Learned estimates of DFT results for known or invented materials

With ML-PBEsol, we obtain for the Ti7VSb4 (010) surface in Pnnm, #58 an E_vac − E_F of 4.22 eV.